Estimates, from a fitted model

# ML-estimated total thermal conductivity [W/m·K]; ML-estimated volume per atom [Å³ per atom]; ML-estimated modulus of compression [GPa]
BaSr₂As₂: 1.95 35.5 31
Ce₀.₇La₀.₃B₆.₂: 43.0 10.13 180
Mg3Ag3Ge3SbAs6: 0.95 22.5 61
HfRu₂: 10.6 16.01 240
Cs₃Ta₃As₂P₂O₁₇: 1.29 16.40 55
YRuGe: 9.1 18.50 120
I19Rb7Te3: 0.469 43.3 13
ScB₂Rh₃ [P6/mmm, no. 191]: 28.4 12.26 240
IF: 1.21 25.2 12
In0.8Sn0.2: 48.7 26.4 42
Rb₃SH [Pm3̄m, no. 221]: 1.16 32.0 16
K₂Ca₄LaH₆Cl₇: 1.70 20.2 33
IrGe₃O₈: 12.5 9.90 220
CoMn₂NbS₆: 1.82 18.13 59
GaSiS₃: 2.85 20.9 36
Ca8Mg2SiO12: 3.81 12.69 120
Rb3VO4 [I-43m]: 1.09 20.2 33
Nb₀.₁₄Ta₀.₈₆Se₂: 4.93 21.8 48
Mg₂Sn₀.₁Si₀.₉ [Fm3̄m, no. 225]: 4.80 21.8 53
BiTeF [P4/nmm, no. 129]: 1.11 25.3 37
LiBeBi: 8.4 18.60 48
Na₄Zn₀.₀₄Cd₀.₉₆P₂: 1.99 26.6 26
Eu2HfMgO6: 4.53 12.36 160
V₁.₁₁Ta₀.₈₉SC [P6₃/mmc, no. 194]: 16.6 12.54 200
InBSe₃: 1.52 23.3 34
NaSbO₂: 2.82 15.88 36
MnP₀.₉Zr₀.₁S₃: 4.21 21.1 33
Li₀.₀₇Tl₀.₉₃AsS₂ [Cc, no. 9]: 0.68 25.7 18
RbK₂I₃: 1.46 46.0 12
LuFe₂Ge₅: 6.5 16.03 120
Ir₂Cu: 52 13.57 260
Ba₄Hf₃S₁₀: 1.02 25.8 71